Approximate values: calculated results with some random noise added.

Approximate r²SCAN+rVV10 puts the work per unit area to rigidly separate the interface for 1L WS2 supported on Al (100) at about 0.66 J/m2.
System: the Ga–In complex (Ga_i–In_Ga) in hexagonal GaN (remark: the host may rearrange around In_Ga–Ga_i(-1)); functional: approximate DFT-HSE06; transition level (+/-) above Ev: 3.0 eV.
System: the NiSi/Si (110) metal-semiconductor junction, with S segregation (remark: this method failed its lab check); functional: approximate r²SCAN with HSE06 band edges; hole injection barrier: 0.89 eV.
At the approximate DFT-HSE06 level, the binding energy of the complex (neutral pair from neutral constituents, > 0 is attractive) for the vacancy–P complex (V_Si–P_Si) in hafnon (HfSiO4) (remark: P_Si–v_Si can rearrange into a lower defect; v_Si(0) can rearrange into a lower defect; v_Si can rearrange into a lower defect) is about 4.90 eV.
For the change in band lineup (Al0.25Ga0.75N minus GaN) for tellurium substituted for nitrogen at the interface of Al0.25Ga0.75N grown on GaN(0001) (2.85×10¹⁴ per cm²), the approximate DFT-HSE06 value is 0.12 eV.
For S in a void on the film side of the a-Ti0.50(Si,Ge)0.50/Si0.5Ge0.5 interface (sample 3, site 3, coordinated by 3 Ti, 3 Ge and 1 Si), the change in electron Schottky barrier height expected from approximate r²SCAN (VASP, relaxed) is 0.2 eV.
